Output of a DFT surrogate (not first-principles results).

triclinic C4H14N2O7S2Zn [#2]
functional: ML-r2SCAN+rVV10
m_h*: 9.7 m₀

orthorhombic Zr4Si3 [#63], (114) facet
functional: ML-r²SCAN
vacuum work function: 3.83 eV

triclinic Ag2HPtSe4 [#1]
functional: ML-r2SCAN+rVV10
incompressibility: 47.5 GPa

amorphous W63Fe20P7N10
functional: ML-r²SCAN
remark: a learned potential made the glass; the modulus is about 15% above a fully relaxed glass's
Young's modulus (Y): 208 GPa

monoclinic Ba4SiN4 [#14]
functional: ML-r²SCAN
ε_s: 27.6

monoclinic ordered W0.5Mo0.5O3 [#6]
functional: ML-r2SCAN+rVV10
shear modulus: 50 GPa

amorphous Mg24.4Ge9.4Ta4.5Ti2.4O59.3
functional: ML-r²SCAN
remark: a learned potential made the glass
estimated band gap including tail states: 3.66 eV

orthorhombic Ga2YCa [#62]
functional: ML-r²SCAN
formation energy from the elements: -0.63 eV atom⁻¹

amorphous Si22.9Ta9.8O61.2N6.1
functional: an ML model of a learned potential
density ρ: 3.77 g cm⁻³

Nb3Ir/a-SiO2
functional: ML-r²SCAN
remark: a learned potential made the glass; this method failed a lab check
WF_eff: 3.98 eV

amorphous gallium-germanium-tellurium-sulfur (6 at.% Ga, 28 at.% Ge, 37 at.% Te and 29 at.% S)
functional: an ML model of a learned potential
density ρ: 4.41 g cm⁻³

orthorhombic NiCs3O3 [#61], Ga_Ni
functional: ML-HSE06
remark: further charges may be stable
(0/−) charge transition level above the VBM: 1.95 eV